Estimated by a model fitted to DFT

compound & functional & remark & result \\
\hline
F$\bar{4}$3m NiMnSb(110) on top of C2/m arsenic telluride (201) & surrogate r2SCAN+rVV10 & this method failed a lab check: work of separation & interface separation energy 1.2 J/m² \\
CuPd(110) on YAlO3(100) (orthorhombic perovskite structure) & surrogate r2SCAN+rVV10 & this method failed a lab check: a work of adhesion's change between two substrates & work of interfacial separation per unit area 1.3 J/m² \\
tungsten(110) on Mo-ended trimolybdenum silicide (001) (A15 structure) & surrogate r2SCAN+rVV10 & this method has passed no lab check, and failed one on pairs that react & work of interfacial separation per unit area 4.5 J/m² \\
P2$_1$2$_1$2$_1$ ZnO$_2$H$_2$(001) on top of P4$_2$/mcm silver hexafluorotantalate (001) & surrogate r2SCAN+rVV10 & - & interface separation energy 0.7 J/m² \\
P6$_4$22 tantalum disilicide (10$\bar{1}$1) on top of Im$\bar{3}$m niobium(111) & surrogate r2SCAN+rVV10 & - & interface separation energy 4.7 J/m² \\
P6$_3$/mmc ruthenium(10$\bar{1}$0) on top of Fm$\bar{3}$m sodium telluride (110) & surrogate r2SCAN+rVV10 & this method failed a lab check: work of separation & interface separation energy 1.5 J/m² \\
P4$_2$/mnm chromium dioxide (101) on top of R$\bar{3}$ calcium hexafluoroplatinate (01$\bar{1}$2) & surrogate r2SCAN+rVV10 & this method failed a lab check: work of separation & interface separation energy 1 J/m² \\
Im$\bar{3}$m tungsten(110) on top of P2$_1$2$_1$2$_1$ silver metasilicate (001) & surrogate r2SCAN+rVV10 & this method failed a lab check: work of separation & interface separation energy 2.9 J/m² \\